- Au3Se2S2 in C2/m, no. 12: ML-r2SCAN+rVV10 spectral reflectance R(λ) at 550 nm 39.7 %